Calculated results with some random noise added

With approximate r2SCAN, we obtain for interstitial K diffusion in SiC (silicon carbide) in P63mc, hexagonal (4H, singly positive) (remark: r2SCAN's barrier changed by -0.42 eV from the smaller supercell to the larger, so it may not be converged in the cell's size; At the highest saddle the closed shell isn't the lowest electronic state) an E_m in the (0 0 1) plane of 1.8 eV. Calculations on interstitial Cu diffusion in HfO2 (hafnium oxide) in P21/c, monoclinic (monoclinic, doubly positive, unpaired electrons: 1) with approximate r2SCAN yield a 3D migration barrier of 3.13 eV.